| formula | space group | case | method | IP [eV] |
|---|---|---|---|---|
| CsFeSi2S6(101) slab | P-1, #2 | from the bulk band edges | ML-hybrid DFT (HSE06) | 6.20 |
| K2WCl6 (potassium hexachlorotungstate(IV)) | C2/m, #12 | (001) surface plane, from the bulk band edges | ML-r²SCAN+U+rVV10 | 5.95 |
| Li3AlS3(100) slab | Pna21, #33 | from the bulk band edges | ML-DFT (r2SCAN) | 6.06 |
| BaIn2Sb2 | Pnma | (011) surface, from the bulk band edges | ML-r²SCAN+rVV10 | 3.50 |
| Zn2HfO4 | P4322 | (110) surface, from the bulk band edges | ML-hybrid DFT (HSE06) | 7.23 |
| VNiF5(010) slab | C2/c, #15 | from the bulk band edges | ML-hybrid DFT (HSE06) | 8.11 |
| C4H7AsO2S2(100) slab | Fdd2, #43 | from the bulk band edges | ML-DFT (r2SCAN) | 5.73 |
| SrGe2SiSe4(001) slab | I222, #23 | from the bulk band edges | ML-hybrid DFT (HSE06) | 4.76 |
| Be4ZrN4(110) slab | Cmcm, #63 | from the bulk band edges | ML-DFT (r2SCAN) | 5.11 |
| Zn5SeTe4 | I-4m2 | (001) surface, from the bulk band edges | ML-DFT (r2SCAN) | 5.18 |
| Fr3OsO4(103) slab | I4/mmm, #139 | from the bulk band edges | ML-DFT (r2SCAN) | 2.33 |
| Be2Te5 | C2/m | (20-1) surface, from the bulk band edges | ML-hybrid DFT (HSE06) | 4.95 |